* RbGdMnTe3 (space group Cmcm): ML-r2SCAN+rVV10 E_form (SOC) -1.3 eV atom⁻¹